Surrogate-model predictions

With surrogate HSE06, we obtain for a Lu_Hf substitution paired with interstitial iron in monoclinic HfO2 a binding energy (positive if they attract) (Lu_Hf(-1) + Fe_i(-2) → Lu_Hf–Fe_i(-3)) of -0.14 eV.